Output of a DFT surrogate for known or invented materials

We ran ML-r2SCAN+rVV10 on CuPd (110) in contact with Sc-terminated aluminium diboride-structured scandium diboride (11−21) (remark: this method failed a lab check) and found that its interfacial work of separation is 3.02 J/m².
When Li₆O₇Ru₂ [R-3m, rhombohedral] is calculated with ML-DFT-r2SCAN, the ε_elec from r2SCAN is 6.64.
When boron vacancy hopping in In₂Sc₃B₄ [P-3m1, trigonal] (path: the easiest) is calculated with ML-r2SCAN on a learned potential's paths, the Em is 1.80 eV.
When the (110) surface plane of HgRa₂F₆ [Cmce, orthorhombic] (from the bulk band edges) is calculated with ML-DFT-HSE06, the ionization potential is 7.28 eV.
We ran ML-r2SCAN+rVV10 with HSE06 band edges on a Li_Be center in beryllium sulphide [F-43m, cubic] (remark: further charges may be stable) and found that its (1+/0) level relative to the valence band maximum is 0.21 eV.
When Sr(FO₃)₂·4H₂O [Fdd2, orthorhombic] is calculated with ML-r2SCAN+rVV10, the mh* is 26.0 m0.
We ran ML-DFT-r2SCAN on the (201) surface plane of SnPoTe₃ [C2, monoclinic] and found that its ionization potential is 4.93 eV.
When Rh₄Sn₈Zn₉Al₃Sc₁₂ [Amm2, orthorhombic] is calculated with ML-DFT-r2SCAN, the formation enthalpy is -0.67 eV per atom.
When cadmium sulfide (10-10) (P6₃mc) covered by vanadium aluminum carbide (10-10) (P6₃/mmc) is calculated with ML-r2SCAN+rVV10 (remark: this method failed a lab check), the interfacial work of separation is 1.02 J/m².
When N11H18HgO10 [P-1] is calculated with ML-r2SCAN+rVV10, the shear elastic modulus is 8.2 GPa.
We ran ML-DFT-r2SCAN on amorphous zinc tin indium boron oxide (Zn₀.₄₆Sn₀.₃₇In₀.₁B₀.₀₇O₁.₄₅₅) (remark: a learned potential made the glass) and found that its static dielectric constant is 14.2.
We ran ML-DFT-HSE06 on a Sr_Cl center in LuLi₃Cl₆ [C2, monoclinic] (remark: further charges may be stable) and found that its (1+/0) level relative to the valence band maximum is 5.47 eV.